Surrogate-model predictions

estimated r2SCAN gives interstitial Ti in charge state 0 in ZnO (wurtzite) a migration energy of 1.03 eV.
estimated r2SCAN predicts that the +1 state of H on the Si site paired with a Si vacancy in SiC (F-43m) (3C) has a long-range migration barrier of 3.05 eV.
estimated r2SCAN predicts that Si hopping via vacancies in ZnS (F-43m) (zinc-blende, on Zn's site, paired with a vacancy of Zn, charge 0) has an energy barrier for diffusion (excluding formation) of 2.14 eV.
estimated r2SCAN predicts that Sn migration by the interstitial mechanism in ZrSiO4 (I41/amd) (zircon-type, charge +2) has a migration enthalpy of 0.73 eV.
ML-estimated r2SCAN predicts that mobile interstitial Te in charge state -2 in MgO (rock-salt) has an energy barrier for diffusion (excluding formation) of 1.69 eV.
ML-predicted HSE06 predicts that I_i carrying total charge -1 in Si (diamond-cubic) has a migration energy of 1.4 eV.
ML-estimated r2SCAN predicts that F in interstitial configuration, q = -1 in CdTe (zinc-blende) has a rate-limiting migration barrier of 0.93 eV.
ML-predicted HSE06 gives the C interstitial, q = +2 in ZnSe (F-43m) (zinc-blende) a hopping barrier for long-range diffusion of 0.98 eV.
estimated r2SCAN predicts that W migration by the vacancy mechanism in InP (F-43m) (zinc-blende, on In's site, paired with a vacancy of In, charge 0) has a migration enthalpy of 2.16 eV.
ML-estimated HSE06 gives vanadium hopping between interstitial positions in monoclinic O2Zr (5+ charge state) a migration barrier of 1.96 eV.
ML-predicted r2SCAN gives migration of interstitial Sn in LiTaO3 (R3c) (rhombohedral, charge 0) a hopping barrier for long-range diffusion of 1.01 eV.
ML-estimated r2SCAN gives Hf migration by the interstitial mechanism in CaF2 (Fm-3m) (fluorite-type, charge +2) a rate-limiting migration barrier of 2.19 eV.
surrogate r2SCAN predicts that interstitial Au atoms carrying total charge +1 in YOF (rhombohedral) has a migration energy of 1.39 eV.
ML-r2SCAN predicts that Ca_B–V_B pair [-2] in BAs (zinc-blende) has an activation energy for migration of 3.77 eV.
surrogate r2SCAN predicts that P_Cu + V_Cu complex in fcc Cu has a hopping barrier for long-range diffusion of 0.83 eV.
ML-HSE06 predicts that the interstitial Br atom [-1] in SnO (tetragonal) has a hopping barrier for long-range diffusion of 0.29 eV.